Machine-learning estimates, not calculations

Within ML-estimated r2SCAN+rVV10, Re(0001) on Al-ended Ti2AlN(0001) (211 MAX structure) (remark: this method has passed no lab check, and failed one on pairs that react) is found to have a W_sep of 3.98 J/m².

Within ML-estimated r2SCAN+rVV10, fluorite-structured CoSi2 (111) with an Al3Sc (111) overlayer (remark: this method has passed no lab check, and failed one on pairs that react) is found to have a W_sep of 2.7 J/m².